Surrogate-model predictions

## P-6m2 WC(10-10) on F-43m NbFeSb(100)
surrogate r2SCAN+rVV10 results
remark: this method failed a lab check: work of separation
W_sep: 3.9 J m⁻²

## Pm-3m Cu3Au(111) on Pmmn Ag3Sn(100)
surrogate r2SCAN+rVV10 results
W_sep: 2.2 J m⁻²

## P63/mcm Y5Ge3(10-10) on Im-3m Na(100)
surrogate r2SCAN+rVV10 results
W_sep: 0.8 J m⁻²

## P41212 SiO2(001) on P2/c ScNbO4(110)
surrogate r2SCAN+rVV10 results
W_sep: 2.3 J m⁻²

## Ta₂B(001) grown on CdSnP₂(100)
surrogate r2SCAN+rVV10 results
remark: this method failed a lab check: work of separation
W_sep: 3.1 J m⁻²

## HfSe₃(001) grown on SrZnF₄(001)
surrogate r2SCAN+rVV10 results
W_sep: 0.3 J m⁻²

## R-3m RbErO2(0001) on Fm-3m HgF2(111)
surrogate r2SCAN+rVV10 results
W_sep: 0.9 J m⁻²

## WP₂(021) grown on CuSe₂(010)
surrogate r2SCAN+rVV10 results
W_sep: 0.6 J m⁻²

## Bi₄Se₃(0001) grown on MnAs(101̄0)
surrogate r2SCAN+rVV10 results
W_sep: 0.5 J m⁻²

## Re(0001)/ilmenite-structured ZnTiO₃(101̄4) interface
surrogate r2SCAN+rVV10 results
remark: this method failed a lab check: a work of adhesion's change between two substrates
W_sep: 1.7 J m⁻²

## I4/mmm NbGa3(112) on Fm-3m Ag(100)
surrogate r2SCAN+rVV10 results
W_sep: 2.1 J m⁻²

## Fm-3m LaMg3(110) on Pnma BeAl2O4(100)
surrogate r2SCAN+rVV10 results
remark: this method failed a lab check: work of separation
W_sep: 2.1 J m⁻²

## ZrRu(100) grown on Ir(111)
surrogate r2SCAN+rVV10 results
W_sep: 5.4 J m⁻²

## HoTe(100) grown on ZnIn₂Te₄(100)
surrogate r2SCAN+rVV10 results
remark: this method failed a lab check: work of separation
W_sep: 0.7 J m⁻²

## BiOI(001) grown on BaMoO₄(001)
surrogate r2SCAN+rVV10 results
W_sep: 0.3 J m⁻²

## CoSi(111) grown on HoHg(111)
surrogate r2SCAN+rVV10 results
W_sep: 3.3 J m⁻²